ML estimates

- Sr0.5Ca0.5SnO3/PbZrO3 on YGa0.25Lu0.75O3(001): an ML model of a dielectric-dependent hybrid with spin–orbit coupling (remark: this method failed a lab check) conduction band lineup (second layer measured from the first layer) 0.2 eV
- KNbO3/BiGa0.5Y0.5O3 on Ca0.5Pb0.5HfO3(001): an ML model of a dielectric-dependent hybrid with spin–orbit coupling (remark: this method failed a lab check) conduction band lineup (second layer measured from the first layer) 1.4 eV
- junction between SrZrO₃ and PbZrₓGe₁₋ₓO₃ (x = 0.5), (001) orientation, at the in-plane lattice constant of KTaO₃: an ML model of a dielectric-dependent hybrid with spin–orbit coupling (remark: this method failed a lab check) conduction band lineup (second layer measured from the first layer) -1.5 eV
- LaInO3/BiInO3 on SrZr0.75Sn0.25O3(001): an ML model of a dielectric-dependent hybrid with spin–orbit coupling (remark: this method failed a lab check) conduction band lineup (second layer measured from the first layer) -0.7 eV
- SrZrO3/Ba0.5Sr0.5ZrO3 on Ba0.5Sr0.5Hf0.75Sn0.25O3(001): an ML model of a dielectric-dependent hybrid with spin–orbit coupling (remark: this method failed a lab check) conduction band lineup (second layer measured from the first layer) -0.3 eV
- junction between β-AlInₓGa₁₋ₓO₃ (x = 0.5) and β-AlInₓGa₁₋ₓO₃ (x = 0.25), (010) orientation, at the in-plane lattice constant of β-Al₁.₂₅Ga₀.₇₅O₃: an ML model of a dielectric-dependent hybrid with spin–orbit coupling (remark: this method failed a lab check) conduction band lineup (second layer measured from the first layer) 0.7 eV
- junction between BaSnₓTi₁₋ₓO₃ (x = 0.25) and Ba₀.₅Pb₀.₅Zr₀.₇₅Ge₀.₂₅O₃, (001) orientation, at the in-plane lattice constant of Sr₀.₅Ca₀.₅SnO₃: an ML model of a dielectric-dependent hybrid with spin–orbit coupling (remark: this method failed a lab check) conduction band lineup (second layer measured from the first layer) 1.4 eV
- junction between BiGaO₃ and KTaₓNb₁₋ₓO₃ (x = 0.75), (001) orientation, at the in-plane lattice constant of LSAT: an ML model of a dielectric-dependent hybrid with spin–orbit coupling (remark: this method failed a lab check) conduction band lineup (second layer measured from the first layer) -0.7 eV